Machine-learning estimates, not calculations

estimated hybrid DFT (HSE06) run on C (Fd-3m), Mg on C's site next to interstitial Cu (remark: shallow levels aren't counted) finished: E(0/-) - E_VBM = 2.34 eV
ML-predicted hybrid DFT (HSE06) run on wurtzite AlN (P6₃mc, #186), defect pair of Zn at the Al position and Lu at the Al position finished: pair binding energy for (Lu_Al–Zn_Al)× from Lu_Al× + Zn_Al× (positive means attraction) = 0.14 eV
surrogate hybrid DFT (HSE06) run on 4H-SiC, defect pair of S at the C position and Br at the Si position finished: pair binding energy for Fermi energy at mid-gap (positive means attraction) = 0.51 eV
ML-predicted hybrid DFT (HSE06) run on m-HfO₂, defect pair of Sr at the Hf position and Ba at the Hf position (remark: shallow levels aren't counted) finished: E_CBM - E(2-/4-) = 3.42 eV
surrogate DFT (r2SCAN) run on ordered zinc-blende In₀.₅Ga₀.₅As, B interstitial migration, -1 charge state finished: migration barrier = 1.02 eV
ML-hybrid DFT (HSE06) run on rutile GeO₂ (P4₂/mnm, #136), defect pair of Fe at an interstitial site and Lu at the Ge position finished: pair binding energy for (Lu_Ge–Feᵢ)× from Lu_Ge′ + Feᵢ• (positive means attraction) = 0.7 eV
estimated DFT (r2SCAN) run on rutile SnO₂, Hf interstitial migration, +2 charge state finished: migration barrier = 1.88 eV
surrogate hybrid DFT (HSE06) run on diamond cubic Si, defect pair of Fe at an interstitial site and a F substitutional (remark: shallow levels aren't counted) finished: E_CBM - E(2+/+) = 1 eV
surrogate DFT (r2SCAN) run on AlAs (F-43m), N migration by the vacancy mechanism, zinc-blende, on As's site, paired with a vacancy of As, charge +3 finished: migration barrier = 2.11 eV
ML-predicted hybrid DFT (HSE06) run on monoclinic ZrO2 (P21/c), B on Zr's site next to interstitial H finished: pair binding energy for (B_Zr–Hᵢ)× from B_Zr′ + Hᵢ• (positive means attraction) = 1.31 eV
ML-estimated hybrid DFT (HSE06) run on h-BN (P6₃/mmc, #194), defect pair of Hf at the B position and Be at the B position (remark: shallow levels aren't counted) finished: E(0/-) - E_VBM = 4.89 eV
estimated hybrid DFT (HSE06) run on zinc-blende CdTe, defect pair of Hf at the Cd position and F at the Te position finished: pair binding energy for Fermi energy at the valence band edge (positive means attraction) = -0.31 eV
ML-hybrid DFT (HSE06) run on rock-salt MgO, defect pair of Cu at an interstitial site and Ti at the Mg position finished: pair binding energy for (Ti_Mg–Cuᵢ)•••• from Ti_Mg•• + Cuᵢ•• (positive means attraction) = -1.46 eV
ML-hybrid DFT (HSE06) run on cubic Y2O3 (Ia-3), Mo on Y's site next to interstitial Li (remark: shallow levels aren't counted) finished: E_CBM - E(-/2-) = 0.31 eV
ML-DFT (r2SCAN) run on garnet Al₅Y₃O₁₂, S interstitial migration, neutral finished: migration barrier = 0.85 eV
ML-hybrid DFT (HSE06) run on bixbyite In2O3 (Ia-3), Li on In's site next to interstitial vanadium (V, which isn't a vacancy) (remark: shallow levels aren't counted) finished: E_CBM - E(2+/+) = 2.12 eV
ML-estimated hybrid DFT (HSE06) run on fluorite-type CaF₂, Ni–vacancy pair moving on the Ca sublattice, -2 charge state finished: migration barrier = 1.79 eV
surrogate hybrid DFT (HSE06) run on monoclinic Ga₂O₃, defect pair of P at the O position and Cu at the Ga position (remark: shallow levels aren't counted) finished: E_CBM - E(2-/3-) = 0.19 eV
ML-estimated hybrid DFT (HSE06) run on zinc-blende InP (F-43m), Ga on P's site next to a vacancy of P (remark: shallow levels aren't counted) finished: E(2+/+) - E_VBM = 0.33 eV
ML-predicted hybrid DFT (HSE06) run on diamond-cubic Ge (Fd3̄m, #227), defect pair of an In substitutional and a Ba substitutional finished: pair binding energy for neutral pair from neutral constituents (positive means attraction) = 1.11 eV
ML-hybrid DFT (HSE06) run on zircon-type HfSiO₄, defect pair of an O interstitial and Sc at the Hf position finished: pair binding energy for neutral pair from neutral constituents (positive means attraction) = 1.36 eV
ML-estimated hybrid DFT (HSE06) run on wurtzite GaN (P63mc), Nb on Ga's site next to Te on N's site finished: pair binding energy for (Nb_Ga–Te_N)• from Nb_Ga× + Te_N• (positive means attraction) = 0.61 eV
ML-hybrid DFT (HSE06) run on beta-Si₃N₄ (P6₃/m, #176), defect pair of Fe at an interstitial site and In at the Si position (remark: shallow levels aren't counted) finished: E(+/0) - E_VBM = 1.35 eV
ML-hybrid DFT (HSE06) run on zinc-blende Si₀.₅Ge₀.₅ (F4̄3m, #216), defect pair of Cr at an interstitial site and Sc at the Si position, atomically ordered alloy (remark: shallow levels aren't counted) finished: E(+/0) - E_VBM = 0.46 eV